Estimated by a model fitted to DFT

| formula | space group | case | theory | remark | result |
|---|---|---|---|---|---|
| orthorhombic HfO2 | Pca21 | vanadium in an interstitial position neighboring a La substitutional on Hf | surrogate HSE06 hybrid DFT | shallow levels aren't counted | transition level above valence band (-3/-4) 5.89 eV |
| 4H-SiC | - | nearest-neighbor V(C)–Pd(Si) pair | surrogate HSE06 hybrid DFT | shallow levels aren't counted | transition level above valence band (0/-1) 2.15 eV |
| monoclinic InGaZnO4 | P2/m | nearest-neighbor V(In)–Sr(Ga) pair, chemically ordered alloy | ML-HSE06 hybrid DFT | shallow levels aren't counted | transition level above valence band (-3/-4) 2.14 eV |
| monoclinic ZrO2 | P21/c | As on Zr's site next to I on O's site | ML-estimated HSE06 hybrid DFT | shallow levels aren't counted | transition level above valence band (+2/0) 3 eV |
| alpha-Al2O3 | R-3c | nearest-neighbor Cu(Al)–Be(Al) pair | surrogate HSE06 hybrid DFT | shallow levels aren't counted | transition level above valence band (-1/-2) 2.06 eV |